Within ML-r2SCAN, La2MgNi3Ga4 in P-4m2 is found to have a shear modulus of 28.5 GPa.
Within an ML model of a dielectric-dependent hybrid+SOC, BaTiO3/BiAlxLu1−xO3 (x = 0.5), strained to KNbO3 (001) (remark: this method failed a lab check) is found to have a VBM of BaTiO3 relative to BiAl0.5Lu0.5O3 of -0.44 eV.
Within ML-r2SCAN, Ca3Mg9Co8H48 in Pbca is found to have a hole effective mass of 17.2 m_0.
Within ML-HSE06, Si-Y-Al-O-N glass (cation ratio Si:Y:Al = 84:8:8, N/(N+O) = 0.14) (remark: a learned potential made the glass) is found to have an estimated gap with tail states of 4.99 eV.
hexagonal NbN(10-10) deposited on β-YSF(10-10) was studied in ML-r2SCAN+rVV10 with HSE06 band edges (remark: this method failed a lab check), where its n-SBH equals 1.77 eV.
Within ML-r2SCAN, a C5H7N3O2S(0 0 1) slab in P21/c (from the bulk band edges) is found to have an ionisation energy of 5.99 eV.
Within ML-r2SCAN, gold containing dissolved oxygen at 450 kelvin is found to have a Gibbs energy of GB segregation of -0.41 eV.
Within ML-HSE06, the Al_Sn defect in MgZnSn2As4 in I-4 (remark: further charges may be stable) is found to have a (0/−) acceptor level above the valence band of 0.02 eV.
Within ML-r2SCAN+rVV10, SnH2Cl2 in P21 is found to have an average electron effective mass of 0.69 m_0.
Within ML-r2SCAN, a dilute Te solute in Y in Fm-3m is found to have an impurity solution energy relative to its pure element of -2.12 eV.
Within ML-r2SCAN, BaIn in Pm-3m is found to have an electron-phonon resistivity at 300 K of 50 uOhm cm.
trigonal Ti2O(0001) deposited on monoclinic ScNbO4(010) was studied in ML-r2SCAN+rVV10 with HSE06 band edges (remark: this method failed a lab check), where its n-SBH equals 0.77 eV.
Li4Ir6O19 in R3 was studied in ML-r2SCAN, where its B0 equals 105 GPa.
Within ML-r2SCAN, the neutral v_Si defect in V3Si2 in P-3m1 (under silicon-rich conditions) is found to have a defect formation enthalpy ΔHf of 2.87 eV.
One barium and one gallium atom with their lattice sites swapped in Ba4In3GaO10 in P2/m (charge: 0) was studied in ML-r2SCAN, where its formation energy of a pair of neighbouring anti-site defects equals 2.87 eV.
Within ML-r2SCAN, NaSr3Ti2Ta2N8 in P4mm is found to have an estimated VBM–CBM gap of 0.00 eV.
Within ML-PBEsol, a Ti2YIn(1 5 0) slab in P42/n is found to have a WF of 3.62 eV.
TlIn2(PH)F8·H2P in P21/m was studied in ML-HSE06+D3, where its estimated VBM–CBM gap equals 3.24 eV.
a Zr3GeAs2(0 1 2) slab in Immm was studied in an ML model of the study of adsorption in HSE06 (starting from r2SCAN+rVV10's structures), where its ΔE_O* (HSE06) equals -0.77 eV.
Within ML-HSE06, InI2Br in P1 is found to have an estimated VBM–CBM gap of 2.64 eV.
Within an ML model of the study of adsorption in HSE06+D4 (starting from r2SCAN's structures), a Sc2Nb4C3N3(10-12) slab in P-3m1 is found to have an adsorption energy ΔE_S calculated with HSE06+D4 of -2.04 eV.
Mg3LuSnNbO9 in P3m1 was studied in ML-HSE06, where its estimated VBM–CBM gap equals 4.72 eV.
Within ML-r2SCAN+rVV10, cubic PtAl(110) grown on cubic PbTe(100) (remark: this method failed a lab check) is found to have a work of interfacial separation of 1.31 J/m^2.
The (0001) surface of Ag12Ni2Zn7 in P-3 was studied in ML-RPBE, where its RPBE Ead(OH) equals 0.34 eV.
Within ML-r2SCAN, Mn2TlBF in P-3m1 is found to have an average linear thermal expansivity at T = 300 K of 19.2 ppm/°C.
tetragonal LaOBr(001) grown on rhombohedral B(01-12), coincidence cell 2 was studied in ML-r2SCAN+rVV10 (remark: this method failed a lab check), where its work of interfacial separation equals 0.45 J/m^2.
Within ML-HSE06+SOC, Si/GaAs, strained to Si0.75Ge0.25 (001) (remark: this method failed a lab check) is found to have a VBM of Si relative to GaAs of -0.40 eV.
cubic GaAs(110) grown on trigonal TiSe2(0001) was studied in ML-r2SCAN+rVV10 (remark: this method failed a lab check), where its work of interfacial separation equals 0.26 J/m^2.
Within ML-r2SCAN, MgP2 in Pna21 (temperature: 300) is found to have an isotopically pure average lattice thermal conductivity at 300 K (r2SCAN, BTE) of 12.5 W m-1 K-1.
Within ML-r2SCAN, Cs2K4Mg2O5 in C2/m (temperature: 300) is found to have an isotopically pure average lattice thermal conductivity at 300 K (r2SCAN, BTE) of 1.20 W m-1 K-1.
The Li_Mg defect in Mg6Se5S in C2/m was studied in ML-r2SCAN with HSE06 band edges (remark: further charges may be stable), where its (0/−) acceptor level above the valence band equals 0.16 eV.
Within ML-r2SCAN+D3, Ga–Ge–Te–S glass (21 at.% Ga, 36 at.% Ge, 21 at.% Te and 22 at.% S) (remark: a learned potential made the glass) is found to have a formation energy of -0.19 eV/atom.